Surrogate-model predictions

Compound; Method; Remark; Work of separation [J/m^2]
V3S(110) (I-42m) deposited on TaC(100) (Fm-3m); estimated r2SCAN+rVV10; -; 3.8
P-3m1 SnSe2(0001) on R-3m YOF(01-12); estimated r2SCAN+rVV10; -; 0.4
Fm-3m Cu(100) on R-3c Ga2O3(0001); estimated r2SCAN+rVV10; this method failed a lab check: work of separation; 1.4
CaAg(001) (Cmcm) deposited on NdB6(111) (Pm-3m); estimated r2SCAN+rVV10; -; 1.4
Ir3Si4(100) (Pnma) deposited on Ni3N(10-11) (P6_322); estimated r2SCAN+rVV10; -; 4.4
AlB2(0001) (P6/mmm) deposited on Rb2Te(111) (Fm-3m); estimated r2SCAN+rVV10; this method failed a lab check: work of separation; 0.4
V(110) on YPO4(100); estimated r2SCAN+rVV10; this method failed a lab check: a work of adhesion's change between two substrates; 1.3
Fm-3m YSe(100) on P6322 Ni3N(10-11); estimated r2SCAN+rVV10; -; 2.5